Crystal	Space group	System	Method	Electron work function [eV]
TaPt2	Immm	(013) face	ML-r2SCAN	4.96
Y4SiC2	Cmcm	(023) face	ML-r2SCAN+rVV10	3.05